ML estimates (not first-principles results).

When BeBaH4 (space group C2/m) is calculated with ML-HSE06, the estimated band gap is 3.94 eV.
When monoclinic Mn3Ir2WS4O8 (space group P2_1, No. 4) is calculated with ML-HSE06, the estimated band gap is 1.03 eV.
When Si3BC3P (space group R3m) is calculated with ML-GW (G0W0@r2SCAN), the estimated band gap is 1.91 eV.
We ran ML-HSE06 on trigonal Ca5Mg6Si2Pd9 (space group P3m1, No. 156) and found that its estimated band gap is 0.00 eV.
When orthorhombic Sc3NbIBr11 (space group Ccce, No. 68) is calculated with ML-HSE06, the estimated band gap is 1.79 eV.
When orthorhombic Si4Sn8C3N12 (space group Pna2_1, No. 33) is calculated with ML-HSE06, the estimated band gap is 2.07 eV.
When monoclinic Cs4MoS5 (space group P2_1, No. 4) is calculated with ML-GW (G0W0@HSE06), the estimated band gap is 1.98 eV.
When BrO2 (space group Pnma) is calculated with ML-HSE06, the estimated band gap is 2.78 eV.